Task: estimate the ML-r²SCAN result for La2Sn3Ge (Fmmm).
Answer: imaginary part of the interband dielectric function at 2 eV 18

Task: estimate the ML-r²SCAN result for In4La3Zn2 (R-3).
Answer: imaginary part of the interband dielectric function at 2 eV 22

Task: estimate the ML-r²SCAN result for IrMn5 (P4/mmm).
Answer: imaginary part of the interband dielectric function at 2 eV 23

Q: What does ML-r²SCAN give for BGaLaRh3 (P6/mmm)?
A: The imaginary part of the interband dielectric function at 2 eV is 18.